This document contains no calculations or measurements, only machine-learned estimates of what each named method would give. Some random noise has been added.

Within ML-estimated r2SCAN+rVV10, the relaxed interfacial work of separation for the Co(0001)/Y2SiO5(001) (X2 oxyorthosilicate structure) boundary decorated with 8.3e14 atoms/cm² of H (remark: this method failed a lab check: a work of adhesion's change between two substrates) comes to 0.77 J/m².
Here the trapping energy (energy released when the neutral cluster binds one more neutral interstitial) for the complex formed when the H_i defect joins the dopant-decorated vacancy Si2V in germanium is given by ML-estimated HSE06 as 2.5 eV.
The work of separation (relaxed separated slabs minus the joined interface, per unit area, with the impurity on its preferred side) obtained with ML-estimated r2SCAN for Pd(001) in contact with CrB-type VB(101) across an interface containing Ti at an areal density of 7.4 nm^-2 (remark: not checked against measurements) is 3.34 J/m².
The ML-estimated r2SCAN prediction for the segregation energy of the NbGe2/Si(110) interface with a substitutional Mg atom (remark: an idealized interface) is about -2.8 eV.
